Estimates, from a fitted model

The ML-estimated Poisson's ratio of V₁.₈P₀.₂O₅ is 0.26 (room temperature).